Machine-learning estimates, not calculations

bixbyite yttrium(III) oxide, Nb-Be pair (Nb_{Y}–Be_{Y}) / ML-predicted HSE06 (remark: shallow levels aren't counted) / ε(0/-) − Ev: 4.45 eV
α-Al2O3 (R-3c), Si on O's site next to Zn on Al's site / surrogate HSE06 (remark: shallow levels aren't counted) / ε(-/2-) − Ev: 4.82 eV
hexagonal gallium(III) nitride, Na-Ag pair (Na_{Ga}–Ag_{Ga}) / ML-predicted HSE06 (remark: shallow levels aren't counted) / ε(-/2-) − Ev: 1.32 eV
4H-carborundum, Be-Ti pair (Be_{i}–Ti_{Si}) / estimated HSE06 (remark: shallow levels aren't counted) / ε(0/-) − Ev: 2.84 eV